H₃BO₃ (P3₂, No. 145), (20-21) slab by ML-DFT (r2SCAN) => ionization energy 7.50 eV
monolayer α-In2Se3 (tetrahedral In down) on 1T-TaSe2 by ML-r²SCAN+rVV10 with HSE06 band edges (remark: this method failed a lab check) => electron barrier 0.92 eV
Pt5Au4 (I4/mmm), (112) surface by ML-DFT (r2SCAN) => surface energy 1.42 J/m²
BiTa₃S₆ (P6₃22, No. 182), Bi_S + S_Bi antisite pair, charge: 0 by ML-DFT (r2SCAN) => energy to exchange two nearby atoms 3.89 eV